Within an ML model of a dielectric-dependent hybrid+SOC, a CaZrO<sub>3</sub>/PbTiO<sub>3</sub> heterostructure, coherently strained to (001)-oriented SrTiO<sub>3</sub> (remark: this method failed a lab check) is found to have a valence band lineup (CaZrO<sub>3</sub> measured from PbTiO<sub>3</sub>) of -1.54 eV. Within an ML model of a dielectric-dependent hybrid+SOC, a NaTa<sub>0.25</sub>Nb<sub>0.75</sub>O<sub>3</sub>/BaTiO<sub>3</sub> heterostructure, coherently strained to (001)-oriented KTaO<sub>3</sub> (remark: this method failed a lab check) is found to have a valence band lineup (NaTa<sub>0.25</sub>Nb<sub>0.75</sub>O<sub>3</sub> measured from BaTiO<sub>3</sub>) of -0.19 eV.